Estimated by a model fitted to DFT

Be on Hf's site next to interstitial O in HfO2 (space group Pca21) was studied in estimated HSE06 (remark: shallow levels aren't counted), where its (2-/0) thermodynamic transition level above the valence band edge equals 1.86 eV.